These calculated values have been blurred a little, so none is exact

α-Al₂O₃ (space group No. 167), carbon dopant on an aluminum site paired with a gallium dopant on an aluminum site by approximate HSE06 hybrid DFT (remark: C_Al–Ga_Al(-1) has rearranged away from the named sites; C_Al–Ga_Al(-4) has rearranged away from the named sites; the host may rearrange around C_Al–Ga_Al(-4); C_Al–Ga_Al(-4) may not be converged) -> (1-/4-) transition level above the valence band 5.7 eV